Surrogate-model predictions

YGe(001)/RuAl(111) interface by ML-r2SCAN+rVV10 -> work per unit area to separate the interface into two free surfaces 3.99 J/m^2
Pd(110)/FeAs2(010) interface by ML-r2SCAN+rVV10 (remark: this method failed a lab check: work of separation) -> work per unit area to separate the interface into two free surfaces 3.35 J/m^2
CoPt(101)/K2PtCl4(201) interface by ML-r2SCAN+rVV10 (remark: this method failed a lab check: work of separation) -> work per unit area to separate the interface into two free surfaces 0.46 J/m^2
I4/m Nb5Te4(100) on Pm-3n Nb3Ge(100) by ML-r2SCAN+rVV10 -> work per unit area to separate the interface into two free surfaces 1.53 J/m^2
TaIr3(110)/Bi2Te3(0001) interface by ML-r2SCAN+rVV10 (remark: this method failed a lab check: work of separation) -> work per unit area to separate the interface into two free surfaces 2.24 J/m^2
SnF3(100)/CaTe(100) interface by ML-r2SCAN+rVV10 -> work per unit area to separate the interface into two free surfaces 0.62 J/m^2
Pm-3m PrB6(111) on R-3c IrF3(0001) by ML-r2SCAN+rVV10 (remark: this method failed a lab check: work of separation) -> work per unit area to separate the interface into two free surfaces 2.92 J/m^2
Ti(10-10)/Sn2S3(001) interface by ML-r2SCAN+rVV10 (remark: this method failed a lab check: work of separation) -> work per unit area to separate the interface into two free surfaces 4.15 J/m^2
I4/m Nb21S8(110) on Fm-3m Au(111) by ML-r2SCAN+rVV10 -> work per unit area to separate the interface into two free surfaces 3.78 J/m^2
P63/mmc Tl(10-11) on I4/mmm In(001) by ML-r2SCAN+rVV10 -> work per unit area to separate the interface into two free surfaces 0.89 J/m^2
I41md NbP(101) on I-4 Ti3Ge(101) by ML-r2SCAN+rVV10 -> work per unit area to separate the interface into two free surfaces 3.89 J/m^2
PdAs2(111)/PdGe(101) interface by ML-r2SCAN+rVV10 -> work per unit area to separate the interface into two free surfaces 2.13 J/m^2
RuP2(101)/ZnGa2O4(100) interface by ML-r2SCAN+rVV10 -> work per unit area to separate the interface into two free surfaces 2.17 J/m^2
TiAl3(001)/cubic TaN(100) interface by ML-r2SCAN+rVV10 -> work per unit area to separate the interface into two free surfaces 2.79 J/m^2
ScSb(100)/MgGeAs2(110) interface by ML-r2SCAN+rVV10 (remark: this method failed a lab check: work of separation) -> work per unit area to separate the interface into two free surfaces 0.84 J/m^2
LuS(100)/Ca4Al6O13(100) interface by ML-r2SCAN+rVV10 (remark: this method failed a lab check: work of separation) -> work per unit area to separate the interface into two free surfaces 1.35 J/m^2